ML-r2SCAN0 gives Al2HfO5 (aluminum hafnium oxide) (#63) (remark: without LO-TO splitting) a maximum zone-center phonon frequency (no LO-TO splitting) of 900 cm-1. ML-r2SCAN meta-GGA predicts that Nd16Te16Se7S (#5) (remark: without LO-TO splitting) has a maximum zone-center phonon frequency (no LO-TO splitting) of 213 cm-1. ML-r2SCAN meta-GGA gives SrReO3 (strontium rhenium oxide) (#177) (remark: without LO-TO splitting) a maximum zone-center phonon frequency (no LO-TO splitting) of 798 cm-1. ML-r2SCAN meta-GGA gives intermetallic Mn7Al6Cu13 (#221) (remark: without LO-TO splitting) a maximum zone-center phonon frequency (no LO-TO splitting) of 318 cm-1.